Q: What does ML-r2SCAN meta-GGA give for Co8Ag3Te12AuO4 (Pm)?
A: The ω$_p$ is 1.60 eV.

Q: What does ML-r2SCAN+rVV10 with HSE06 band edges give for 1L-α-In$_2$Se$_3$ (tetrahedral In down) in contact with VTe$_2$ (remark: this method failed a lab check)?
A: The E$_c$ − E$_F$ at the interface is 0.87 eV.